Machine-learning estimates, not calculations

cubic CaF2 (111) with a rhombohedral NaHoS2 (0001) overlayer
functional: surrogate r2SCAN+rVV10
W_sep: 0.5 J m⁻²

orthorhombic BaZnF4 (010) with a tetragonal BaNb7O9 (001) overlayer
functional: surrogate r2SCAN+rVV10
remark: this method failed a lab check: work of separation
W_sep: 1 J m⁻²

tetragonal Ir3Si (001) with a cubic LuMg (100) overlayer
functional: surrogate r2SCAN+rVV10
W_sep: 5.1 J m⁻²

trigonal MgI2 (0001) with a L12 Ni3Si (111) overlayer
functional: surrogate r2SCAN+rVV10
remark: this method failed a lab check: work of separation
W_sep: 0.4 J m⁻²

P4/mmm FePd(001) on P6/mmm TaB2(10-11)
functional: surrogate r2SCAN+rVV10
W_sep: 3.8 J m⁻²

P6/mmm LaCu2(0001) on P6322 BaAl2O4(0001)
functional: surrogate r2SCAN+rVV10
remark: this method failed a lab check: work of separation
W_sep: 1.6 J m⁻²

loellingite FeAs2 (101) with an inverse perovskite Ti3InN (100) overlayer
functional: surrogate r2SCAN+rVV10
remark: this method failed a lab check: work of separation
W_sep: 3.3 J m⁻²

C2/m Nb6C5(110) on R-3m Sr2NI(0001)
functional: surrogate r2SCAN+rVV10
remark: this method failed a lab check: work of separation
W_sep: 0.6 J m⁻²

rhombohedral InSe (0001) with a scheelite ZrGeO4 (001) overlayer
functional: surrogate r2SCAN+rVV10
W_sep: 0.3 J m⁻²

P63/mcm Ta5N6(0001) on Fd-3m YNi2(111)
functional: surrogate r2SCAN+rVV10
W_sep: 4.7 J m⁻²

hexagonal Ta4AlC3 (0001) with a trigonal Ta2C (0001) overlayer
functional: surrogate r2SCAN+rVV10
W_sep: 6.4 J m⁻²

cubic Nb3Pt (100) with a cubic RuAl (111) overlayer
functional: surrogate r2SCAN+rVV10
W_sep: 5.5 J m⁻²